Calculated results with some random noise added

| Crystal | System | Method | Remark | Result |
|---|---|---|---|---|
| baddeleyite (ZrO2) | F on O's site | approximate HSE06 | - | transition level for +1/0 relative to the VBM 4.81 eV |
| wurtzite AlN | nearest-neighbour configuration of Ca substituting for Al and a vacant Al site | approximate HSE06 | Ca_Al–v_Al can rearrange into a lower defect | ε(-2/-3) − E_V 2.26 eV |